1. NbGa3B2 (Amm2), Nb and Ga on each other's sites, charge: 0: ML-r²SCAN energy cost of swapping two nearby atoms 3.14 eV
2. Cu7V6O19 (P-1): ML-r2SCAN+U+rVV10 bulk elastic modulus 107 GPa